- lithium/aluminum antimonide (001) Schottky contact: ML-r2SCAN meta-GGA interface energy -2.12 J/m^2
- Sc5Si3/silicon(111) Schottky contact, with segregated S: ML-r2SCAN meta-GGA interface energy -0.15 J/m^2
- ScH2 on H-terminated diamond(110): ML-r2SCAN meta-GGA interface energy 0.40 J/m^2
- Hf5Si3/silicon(001) Schottky contact, with segregated Ge: ML-r2SCAN meta-GGA interface energy 1.02 J/m^2
- V3Pd/InGaAs2(001) Schottky contact: ML-r2SCAN meta-GGA interface energy 0.51 J/m^2
- VRh/3C-SiC(001) Schottky contact: ML-r2SCAN meta-GGA interface energy 1.28 J/m^2
- MoNi3/In2AsP(001) Schottky contact: ML-r2SCAN meta-GGA interface energy 0.45 J/m^2
- CaSi on InAs(110): ML-r2SCAN meta-GGA interface energy -0.59 J/m^2
- CoGa3/beryllium telluride (110) Schottky contact: ML-r2SCAN meta-GGA interface energy 0.89 J/m^2
- Ta2AlC/zinc oxide (10-10) Schottky contact: ML-r2SCAN meta-GGA interface energy -1.68 J/m^2
- zirconium monogermanide/α-Ga2O3(0001) Schottky contact: ML-r2SCAN meta-GGA interface energy -3.05 J/m^2
- PdSn4/cadmium sulfide (10-10) Schottky contact: ML-r2SCAN meta-GGA interface energy 0.54 J/m^2
- titanium aluminide/gallium antimonide (001) Schottky contact: ML-r2SCAN meta-GGA interface energy 0.73 J/m^2
- holmium/c-BN(110) Schottky contact: ML-r2SCAN meta-GGA interface energy 0.90 J/m^2
- Hf2Au/beryllium telluride (001) Schottky contact: ML-r2SCAN meta-GGA interface energy 0.71 J/m^2
- Ta2Ni/boron phosphide (001) Schottky contact: ML-r2SCAN meta-GGA interface energy 1.21 J/m^2